amorphous Ti75Sr19Si6 oxide by ML-HSE06 (remark: a learned potential made the glass) → estimated band gap E_g including band-tail states 4.11 eV
orthorhombic AuInSnS3(100) (#63) by ML-r²SCAN → surface energy σ 0.29 J m-2
25P2O5-23.3In2O3-18.3Ga2O3-33.3ZrO2 glass (mol%) by ML-r2SCAN+rVV10 (remark: a learned potential made the glass) → formation energy E_f -2.48 eV atom⁻¹
triclinic (SbNa3)(Na2S)3(Sb4S4)4 (#1) by ML-HSE06 → estimated band gap E_g 1.46 eV
tetragonal Tl2CdF4(001) (#139) by ML-r²SCAN → ionization potential (IP) 6.06 eV
triclinic Sc2ZrGeP2Se12 (#2) by ML-r2SCAN+rVV10 → estimated band gap E_g 1.16 eV
RbSmSe2(10-14) [R-3m]/Al2O3(01-12) [R-3c] heterojunction by ML-r2SCAN+rVV10 with HSE06 band edges (remark: 4f levels left out) → ΔE_v (film relative to the substrate) 2.81 eV
K4ZnAg4Hg3Ge4Se16 (I-4) by ML-r²SCAN → ion-clamped dielectric constant (r²SCAN) 6.81
tetragonal LiSH (lithium hydrosulfide) (#87), (101) surface plane, from the bulk band edges by ML-r2SCAN+rVV10 → ionization potential (IP) 5.89 eV
Na0.86Si0.08Al0.06O0.253N0.285 glass by ML-r2SCAN+rVV10 (remark: a learned potential made the glass) → formation energy E_f -1.24 eV atom⁻¹
tetragonal Ce3Ga18O25 (#99) by ML-r2SCAN+U, with HSE06's ε∞ → ε_s 12.7
cubic Y2Ir3In (#227) by ML-r²SCAN → E_form -0.76 eV atom⁻¹
86.9La2O3·13.1SiO2 glass by ML-r2SCAN+rVV10 (remark: a learned potential made the glass) → formation energy E_f -3.64 eV atom⁻¹
TiAl3 on O-terminated diamond(110) by ML-r²SCAN → γ_int -3.89 J m-2
tetragonal Hf2Pt2AlBi (#122) by ML-r²SCAN (remark: without LO-TO splitting) → highest-frequency Γ mode without LO–TO splitting 294 cm⁻¹
monolayer MoSi2N4 on Ca2N by ML-r2SCAN+rVV10 → ideal work of separation (unrelaxed) 0.88 J m-2
monoclinic Na2Ca3CeSe6 (#12) by ML-r2SCAN+rVV10 → r2SCAN-BTE orientationally averaged lattice thermal conductivity at 300 K in the isotopically pure limit 3.4 W m⁻¹ K⁻¹
orthorhombic RbBePO4 (rubidium beryllium phosphate) (#33), O_{i} center by ML-HSE06 (remark: further charges may be stable) → trap level E_t − E_v (+/0) 1.21 eV
orthorhombic Sr3MoN4 (#31), N_{i} center by ML-DD-RSH-CAM (remark: further charges may be stable) → trap level E_t − E_v (+/0) 1.33 eV
orthorhombic LuBO3 (lutetium borate) (#62), (011) surface plane by ML-r²SCAN → surface energy σ 1.08 J m-2
tetragonal CdZnSe2 (#115) by ML-HSE06 → E_form -0.80 eV atom⁻¹
YSi2(103) [I4_1/amd]/HfO2(110) [Fm-3m] Schottky contact by ML-r2SCAN+rVV10 with HSE06 band edges (remark: this method failed a lab check) → n-type Schottky barrier height 1.29 eV
56HfO2·33SiO2·11ZrO2 glass by ML-r2SCAN+rVV10 (remark: a learned potential made the glass) → Young's modulus of elasticity 112 GPa
cubic MgMnCr4Se8(100) (#216) by ML-r²SCAN → surface energy σ 0.62 J m-2